- lutetium magnesium oxide (Lu2Mg3O6) in R-3m: ML-r2SCAN (remark: without LO-TO splitting) top optical phonon 674 cm⁻¹
- barium silver selenide (BaAg4Se3) in P4/mmm: ML-r²SCAN+rVV10 (remark: without LO-TO splitting) top optical phonon 171 cm⁻¹
- K3GaSi8AgAs13 in P-1: ML-r²SCANh (remark: without LO-TO splitting) top optical phonon 441 cm⁻¹
- Ba7CaB16Ir8O48 in P-1: ML-r²SCAN+U (remark: without LO-TO splitting) top optical phonon 1403 cm⁻¹
- SrS4O13 in C2/c: ML-r2SCAN (remark: without LO-TO splitting) top optical phonon 1425 cm⁻¹
- sodium lithium ytterbium fluoride (NaLiYb2F8) in Cmcm: ML-r2SCAN (remark: without LO-TO splitting) top optical phonon 538 cm⁻¹
- BaFeGeO6 in P312: ML-r²SCAN+U (remark: without LO-TO splitting) top optical phonon 706 cm⁻¹
- bismuth niobium sulfide (Bi3NbS7) in C2221: ML-HSE06 (remark: without LO-TO splitting) top optical phonon 390 cm⁻¹
- Rb5Nd4Ge4O16F in Cc: ML-r2SCAN (remark: without LO-TO splitting) top optical phonon 820 cm⁻¹
- gadolinium iridium oxide (Gd2IrO5) in P42/m: ML-r2SCAN (remark: without LO-TO splitting) top optical phonon 715 cm⁻¹
- TlMg11Se4S8 in P1: ML-r2SCAN (remark: without LO-TO splitting) top optical phonon 372 cm⁻¹
- C26H26N2S4 in P1: ML-r²SCAN+rVV10 (remark: without LO-TO splitting) top optical phonon 3216 cm⁻¹
- K2MgF4 in I-4m2: ML-r2SCAN (remark: without LO-TO splitting) top optical phonon 467 cm⁻¹
- rhodium nitride (RhN) in P42/mmc: ML-r2SCAN (remark: without LO-TO splitting) top optical phonon 810 cm⁻¹
- TeSc2RuO8 in Cmmm: ML-r2SCAN (remark: without LO-TO splitting) top optical phonon 773 cm⁻¹
- Be2B2O5 in Imm2: ML-r²SCANh (remark: without LO-TO splitting) top optical phonon 1213 cm⁻¹
- CaNiTeO6 in Pbam: ML-r²SCAN+U (remark: without LO-TO splitting) top optical phonon 754 cm⁻¹
- Cu2ZrSeS2 in C2/m: ML-r2SCAN (remark: without LO-TO splitting) top optical phonon 353 cm⁻¹
- CoIr3Au10 in P4132: ML-r2SCAN (remark: without LO-TO splitting) top optical phonon 216 cm⁻¹
- LiDyLuBO5 in P2/m: ML-r2SCAN (remark: without LO-TO splitting) top optical phonon 1240 cm⁻¹
- potassium plutonium bromide (K2PuBr6) in P-1: ML-r²SCAN+rVV10 (remark: without LO-TO splitting) top optical phonon 203 cm⁻¹
- cesium cadmium gallium oxide (CsCd2GaO4) in I-42m: ML-r2SCAN (remark: without LO-TO splitting) top optical phonon 635 cm⁻¹
- Co3B4SbO12 in P21/c: ML-r2SCAN (remark: without LO-TO splitting) top optical phonon 1411 cm⁻¹
- K3Sr2SbO6 in C2/m: ML-PBEsol (remark: without LO-TO splitting) top optical phonon 530 cm⁻¹